* Ga₂Pd₂Pt (Cmmm, No. 65): ML-DFT-r2SCAN intraband plasma frequency 5.91 eV
* La7Al30CuPd42 (R-3m): ML-DFT-r2SCAN intraband plasma frequency 3.24 eV
* Sc₂Ni₃Cd (P6₃/mmc, No. 194): ML-DFT-r2SCAN intraband plasma frequency 3.33 eV
* ThRhPd₂ (P4/mmm, No. 123): ML-r²SCAN+rVV10 intraband plasma frequency 4.66 eV
* YIrAl₂ (Cmcm, No. 63): ML-DFT-r2SCAN intraband plasma frequency 4.34 eV
* Mg₅AsSe₅ (C2/m, No. 12): ML-r²SCAN+rVV10, from the Fermi surface direction-averaged plasma frequency 2.22 eV
* Nb₆V₇Ir₇Pd₂ (P4/mmm, No. 123): ML-DFT-r2SCAN intraband plasma frequency 3.77 eV
* Pr₂ZnSn₁₀ (I4/mmm, No. 139): ML-DFT-r2SCAN intraband plasma frequency 4.71 eV